# Learned estimates of DFT results for possibly hypothetical materials (not calculations)

Within ML-r2SCAN, orthorhombic ZrTi5Fe6 (Cmmm) is found to have a permittivity at 633 nm (ε2) of 35.9.
Within ML-r2SCAN, tetragonal Ga4SnSe3 (I4/mmm) is found to have a permittivity at 633 nm (ε2) of 23.7.